Surrogate-model predictions

We ran estimated r²SCAN+rVV10 on tetragonal Ir3Si(101) deposited on tetragonal MnIr(110) and found that its W_sep is 4.99 J/m2.
When 3C-Ag(110) deposited on hexagonal Co(10-10) is calculated with estimated r²SCAN+rVV10, the W_sep is 2.93 J/m2.
We ran estimated r²SCAN+rVV10 on hexagonal WSe2(0001) deposited on trigonal AgScSe2(10-10) and found that its W_sep is 0.26 J/m2.
When orthorhombic Ag3Sn(100) deposited on tetragonal Hf2Si(211) is calculated with estimated r²SCAN+rVV10, the W_sep is 2.57 J/m2.
When CrB-type NiB(010) deposited on cubic SrTiO3(100) is calculated with estimated r²SCAN+rVV10 (remark: this method failed a lab check: work of separation), the W_sep is 1.01 J/m2.
When hexagonal SrPd5(10-10) deposited on B32 LiGa(100) is calculated with estimated r²SCAN+rVV10, the W_sep is 3.42 J/m2.
We ran estimated r²SCAN+rVV10 on hexagonal Hf(10-10) deposited on orthorhombic V3B4(001) and found that its W_sep is 4.62 J/m2.
When TaN(11-20) [P-62m] deposited on PbFCl-type NdSF(001) is calculated with estimated r²SCAN+rVV10 (remark: this method failed a lab check: work of separation), the W_sep is 0.55 J/m2.
When cubic YbHg(110) deposited on cubic Rb2O(100) is calculated with estimated r²SCAN+rVV10 (remark: this method failed a lab check: work of separation), the W_sep is 0.42 J/m2.
We ran estimated r²SCAN+rVV10 on face-centered cubic Au(111) deposited on orthorhombic Ru5Si3(010) and found that its W_sep is 2.98 J/m2.
When monoclinic CoGe(001) deposited on cubic SrHg(111) is calculated with estimated r²SCAN+rVV10, the W_sep is 2.16 J/m2.
When hexagonal AuSn(10-11) deposited on hexagonal Co(0001) is calculated with estimated r²SCAN+rVV10, the W_sep is 2.82 J/m2.
When cubic RbBr(100) deposited on K2NiF4-type Ba2ZrS4(001) is calculated with estimated r²SCAN+rVV10, the W_sep is 0.56 J/m2.
We ran estimated r²SCAN+rVV10 on cubic CoGa(110) deposited on hexagonal Nb4AlC3(0001) and found that its W_sep is 4.18 J/m2.
We ran estimated r²SCAN+rVV10 on body-centered cubic Na(110) deposited on face-centered cubic Th(111) and found that its W_sep is 0.84 J/m2.
When α-Co2Si(100) deposited on β-Co(110) is calculated with estimated r²SCAN+rVV10, the W_sep is 5.01 J/m2.